Estimates for ideal, clean interfaces

* rhombohedral LaAlO3(11-20)/hexagonal BeO(10-10) stack: estimated r²SCAN+rVV10 interfacial work of separation 1.05 J m⁻²
* molybdenum disilicide-type WSi2(110)–Be(0001) interface: estimated r²SCAN+rVV10 (remark: this method has passed no lab check, and failed one on pairs that react) interfacial work of separation 2.89 J m⁻²
* cubic CuI(110)/cubic Ca3BiN(110) stack: estimated r²SCAN+rVV10 interfacial work of separation 0.59 J m⁻²
* Imma BaAg2(011) on P42/mnm RuO2(100): estimated r²SCAN+rVV10 interfacial work of separation 2.06 J m⁻²
* cubic Co2MnGa(100)/rhombohedral LaCuO3(01-12) stack: estimated r²SCAN+rVV10 interfacial work of separation 5.26 J m⁻²
* Fm-3m HoTe(100) on I41/a ZrGeO4(001): estimated r²SCAN+rVV10 (remark: this method failed a lab check: work of separation) interfacial work of separation 1.09 J m⁻²
* Y(0001) on HfN(110) (rock salt structure): estimated r²SCAN+rVV10 (remark: this method has passed no lab check, and failed one on pairs that react) interfacial work of separation 3.56 J m⁻²
* tetragonal YSi2(001)/cubic LaPb3(100) stack: estimated r²SCAN+rVV10 interfacial work of separation 1.6 J m⁻²
* tetragonal CuAl2(211)/hexagonal Ti3Al(0001) stack: estimated r²SCAN+rVV10 interfacial work of separation 3.61 J m⁻²
* Cmcm ScGe(010) on P63/mmc CuS(0001): estimated r²SCAN+rVV10 interfacial work of separation 2.17 J m⁻²
* P6/mmm HfB2(11-20) on Fm-3m Rb2SnCl6(100): estimated r²SCAN+rVV10 (remark: this method failed a lab check: work of separation) interfacial work of separation 0.53 J m⁻²
* Sn-terminated orthorhombic perovskite-type SrSnO3(010)–Cu3Au(111) interface: estimated r²SCAN+rVV10 (remark: this method failed a lab check: a work of adhesion's change between two substrates) interfacial work of separation 1.46 J m⁻²